This document contains no calculations or measurements, only machine-learned estimates of what each named method would give. Some random noise has been added.

For substitutional aluminum on the germanium site next to substitutional hydrogen on the silicon site in zinc-blende SiGe (#216, an ordered alloy), the ML-predicted HSE06 E_bind (isolated defects minus complex) for neutral defects is 1.0 eV.
In this work, the work of separation for a layer of Ag(111) on a substrate of MoB(112) (α-MoB type) with an amount of nitrogen equivalent to 0.50 ML sandwiched between them (remark: this method has passed no lab check, and failed one on pairs that react) at the ML-predicted r²SCAN+rVV10 level is 1.4 J/m^2.
ML-predicted r²SCAN+rVV10 relaxed film-substrate work of separation for MgO(110) (rock salt type) covered first with 13.4 atoms/nm² of hydrogen and then with W(110) (remark: this method failed a lab check: a work of adhesion's change between two substrates): 0.99 J/m^2.
Using ML-predicted r2SCAN, we find that the interfacial dopant segregation energy for a single copper interstitial at the interface that Si(100) forms with Ni3Ge (remark: an idealized interface) is -1.4 eV.
The pair binding energy (energy released on pairing) for neutral defects that ML-predicted HSE06 assigns to interstitial S next to interstitial Zr in diamond-cubic Ge (Fd-3m) is 1.5 eV.
The ML-predicted r2SCAN result for the relaxed separation work of the interface between Tl(0001) and TaN(110) (rock salt structure) containing 8.6e14 atoms/cm² of chromium (remark: not checked against measurements) is 1.40 J/m^2.
The ML-predicted r²SCAN+rVV10 functional places the relaxed separation work (lower of the values for leaving the impurity on the film or on the substrate) for In(101) bonded to TiSi(210) (FeB type) with manganese at a dose of 2.7e14 cm^-2 in between (remark: this method has passed no lab check, and failed one on pairs that react) at 1.8 J/m^2.
Using ML-predicted HSE06, we find that the incremental interstitial binding energy for a single platinum interstitial added to a dopant-vacancy complex of composition SbV in α-Ge (remark: all defects neutral) is about 3.8 eV.
Property: work of separation (relaxed separated slabs minus the joined interface, per unit area, with the impurity on its preferred side); system: an interface holding 1.3e15 hydrogen atoms per square centimetre between NiAl(110) and MgF2(110) (rutile type) (remark: this method failed a lab check: a work of adhesion's change between two substrates); ML-predicted r²SCAN+rVV10 value: 0.41 J/m^2.
In the ML-predicted r2SCAN description of a single carbon interstitial at the interface between PdAs2 and Si(100) (remark: an idealized interface), the segregation energy (negative when the best interface site is more stable than a site inside the semiconductor) is about -1.4 eV.
Result for the Al_Ge-Nb_Ge associate in quartz-type GeO₂, ML-predicted HSE06 level, pair binding energy (isolated defects minus complex) for neutral pair from neutral constituents: 4.32 eV.
Turning to the Cu(001)/V2C(111) (ζ-Fe2N type) interface with carbon at 2/3 monolayer coverage (remark: this method has passed no lab check, and failed one on pairs that react), the ML-predicted r²SCAN+rVV10 relaxed work of separation amounts to 2.7 J/m^2.
With the ML-predicted HSE06 functional, the binding energy E$_{b}$ (neutral defects, energy cost of separating the pair) for the Nb–Cr complex ($\mathrm{Nb_{i}}$–$\mathrm{Cr_{i}}$) in α-tin monoxide (P4/nmm, no. 129) works out to about -0.7 eV.
For the separation energy per unit area (after relaxation, impurity kept on the side that minimizes the energy) of the Co(0001)/Li3PO4(110) (lithiophosphate type) junction incorporating hydrogen impurities at 1.4e15 cm⁻² (remark: this method failed a lab check: a work of adhesion's change between two substrates), ML-predicted r²SCAN+rVV10 yields 0.3 J/m^2.
The ML-predicted r²SCAN+rVV10 data give the work of separation after relaxation for Ta2C(01-12) (anti-CdI2 type) covered first with 11.8 oxygen atoms per square nanometre and then with NiAl(110) (remark: this method has passed no lab check, and failed one on pairs that react) as about 1.50 J/m^2.
